| Formula | Symmetry | System | Functional | Result |
|---|---|---|---|---|
| Rb2Y4Cu4Se9 | C2/m, no. 12 | (100) surface plane | ML-r2SCAN | mean of the two principal surface stresses (tension positive) 0.04 N/m |
| Fe3TlSi2 | P6/mmm, no. 191 | - | ML-r2SCAN | magnetic polarization J 0.000 T |
| KCeTa2O7 | P4/mmm, no. 123 | - | ML-r2SCAN+U shifted to the HSE06 gap | ordinary refractive index at 589 nm 1.97 |
| MnPtSe4 | C2/m, no. 12 | - | ML-r2SCAN+rVV10 | log-log slope of magnetic moment versus volume 0.29 |
| Rb2Be2S3 | R-3m, no. 166 | - | ML-r2SCAN+rVV10 | predicted minimum direct band gap 3.51 eV |
| orthorhombic BiVO4(010)/Ca2AsI(0001) | - | - | ML-r2SCAN+rVV10 | minimum interfacial distance 2.88 Å |
| La3Ga2Sn2 | P-3m1, no. 164 | - | ML-r2SCAN | ν 0.248 |
| BaHfHgTeO5 | P21/c, no. 14 | - | ML-r2SCAN | universal elastic anisotropy index 1.29 |
| LaAuNi3 | P21/m, no. 11 | - | ML-r2SCAN | R_min at the reflectivity dip 50.1 % |
| Zn5In2Se8 | I-4m2, no. 119 | indium on the zinc site | ML-r2SCAN, against HSE06's band edges | deepest defect transition level, from the nearer of the VBM and CBM 0.236 eV |
| Gd3AlO4Br4 | Amm2, no. 38 | - | ML-r2SCAN+rVV10 | spacing of the two lowest conduction bands in the spin channel of the CBM 0.01 eV |
| GaCu2Zn5 | I4/mmm, no. 139 | - | ML-r2SCAN | atomization energy per atom 2.28 eV/atom |